Surrogate-model predictions

| Formula | Theory | Interfacial work of separation [J/m²] |
|---|---|---|
| Pnma LaBO3(100) on P63mc ZnO(10-10) | ML-estimated r2SCAN+rVV10 | 1.08 |